Rough figures, taken from calculations and perturbed at random.

Evaluating the binding energy (positive if they attract) (between neutral defects) for Mg on In's site next to Zn on In's site in zinc-blende InP (F-43m) with approximate hybrid DFT (HSE06) gives 0.16 eV.
In the case of Cl on O's site next to Hf on Zr's site in monoclinic ZrO2 (P21/c), the transition level below conduction band (+1/0) from approximate hybrid DFT (HSE06) is 0.1 eV.
Approximate r2SCAN+rVV10 with HSE06 band edges predicts the hole barrier from the lower sheet into the upper for PtS2 on BiBrTe (remark: this method failed a lab check: barrier for holes) to be about 0.98 eV.
The transition level above valence band (+1/0) obtained with approximate DFT (r2SCAN) for P_C-Be_Si in 4H-SiC (P6_3mc) is about 0.08 eV.
As for K migration by the interstitial mechanism in BN (P63/mmc, hexagonal, charge +1), the migration barrier (within the (0 0 1) plane) with approximate DFT (r2SCAN) comes out at 0.3 eV.
